Surrogate-model predictions

Within surrogate r²SCAN+rVV10, Pm-3n Mo3Si(111) on P42/nmc HfO2(101) (remark: this method failed a lab check: work of separation) is found to have a work of separation of 2.03 J/m².
Within surrogate r²SCAN+rVV10, P63/mmc Nb2GaC(0001) on Pnma MoO3(100) (remark: this method failed a lab check: work of separation) is found to have a work of separation of 3.87 J/m².